We used a machine-learned model to estimate what the named method would give for every value below; these are not calculations or measurements. Some random noise has been added.

With ML-estimated HSE06, the pairing energy (isolated neutral defects minus neutral pair, positive if bound) for the 1NN complex of an interstitial Mn atom with substitutional Sb in Ge is 1.0 eV.
As for the first-neighbour pair formed by a single Hf interstitial and Na on the Ge sublattice in germanium, the pair binding strength (energy by which the neutral pair lies below its separate neutral constituents) with ML-estimated HSE06 comes out at 2.5 eV.
As for an interstitial Na atom bound to a vacancy decorated with three Mg on adjacent substitutional sites in Ge, the neutral-interstitial binding energy with ML-estimated HSE06 comes out at 1.4 eV.
At the ML-estimated HSE06 level, the complex binding energy (sum of the two neutral formation energies minus that of the neutral pair) for a single Co atom replacing Ge paired with substitutional Cr on the Ge site at nearest-neighbour distance in SiGe is 0.4 eV.
ML-estimated HSE06 | the nearest-neighbour pair of the Ti-on-Ge substitution and the S-on-Ge substitution in germanium (remark: all defects neutral) | pairwise binding energy | 1.7 eV
With ML-estimated HSE06, the attachment energy (one extra neutral interstitial joining a neutral cluster, positive if bound) for interstitial B added to a monovacancy with one Bi substituted in its first shell in Si (Fd-3m) is about 6.4 eV.
The overall binding energy obtained with ML-estimated HSE06 for the vacancy-centred Se3SV cluster in silicon (remark: all defects neutral) is 10.8 eV.
Evaluating the binding energy (separated minus paired, all defects neutral) for a single Br atom replacing Si and one Y atom in place of a host Si atom in adjacent positions in the silicon lattice with ML-estimated HSE06 gives 3.0 eV.
The total cluster binding energy for a vacancy decorated with two In and one Ga on adjacent substitutional sites in Si (remark: all defects neutral), according to ML-estimated HSE06, is 5.04 eV.
